Approximate values from a learned model for possibly hypothetical materials (not first-principles results)

Formula & Space group & Functional & Estimated band gap [eV] \\
\hline
K$_2$Al$_4$GeTe$_8$ & No. 5 & ML-DFT-r2SCAN & 2.02 \\